Surrogate-model predictions

We ran estimated r2SCAN+rVV10 on P63/mmc Ti2AlN(0001)/P63/mmc Hf(0001) and found that its work of interfacial separation is 4.23 J/m².
We ran estimated r2SCAN+rVV10 on Pnma Co2Si(001)/Pm-3m VTc(111) and found that its work of interfacial separation is 5.21 J/m².